# A fitted model's guesses for materials that may not exist (not first-principles results)

1. Sn4PbSiAs8 (I-4): ML-HSE06 estimated band gap 0.28 eV
2. Fr4 O5 Pa1 (I4, No. 79): ML-r2SCAN+rVV10 estimated band gap 0.00 eV